# Properties predicted by machine learning for possibly hypothetical materials (not calculations)

crystal; symmetry; system; method; remark; ΔE_f of the defect at midgap under optimal growth conditions for its formation [eV]
K2PbSnCl6; P21/c, monoclinic; S_Cl; an ML model of the study of a defect (r2SCAN+rVV10, against HSE06's band edges, with one trapped carrier's self-interaction removed); further charges may be stable; 0.11